tetragonal AgBa₂Ta₃O₁₀ in P4/mmm
functional: ML-r2SCAN
electron effective mass: 0.47 electron masses

trigonal Rb₃Cr₂Bi₂I₆Cl₉ in P-3m1
functional: ML-r2SCAN+rVV10
electron effective mass: 4.1 electron masses

C4H7LiN2O3 in P1
functional: ML-r2SCAN+rVV10
electron effective mass: 5.1 electron masses

triclinic Rb₄CuSnAs₂ in P1
functional: ML-r2SCAN+rVV10
electron effective mass: 0.89 electron masses

tetragonal Cs₂VBr₂Cl₄ in I4/mmm
functional: ML-r2SCAN+U+rVV10
electron effective mass: 3.9 electron masses

orthorhombic AuAgTeS in Pbca
functional: ML-r2SCAN
electron effective mass: 0.44 electron masses

Ba5P2O2 in Fmmm
functional: ML-r2SCAN+rVV10
electron effective mass: 0.45 electron masses

C15H14Br2N2O3 in P-1
functional: ML-r2SCAN+rVV10
electron effective mass: 7.6 electron masses